A fitted model's guesses:

When melt-quenched amorphous Y-Hf-Si-O-N (cation ratio Y:Hf:Si = 63:29:8, N/(N+O) = 0.21) is calculated with ML-r²SCAN+rVV10 (remark: a learned potential made the glass), the tensile modulus is 119 GPa.
We ran ML-DFT-r2SCAN on a-Zr–Mo–Ni (51 at.% Zr, 42 at.% Mo and 7 at.% Ni) (remark: a learned potential made the glass; the modulus is about 15% above a fully relaxed glass's) and found that its tensile modulus is 88 GPa.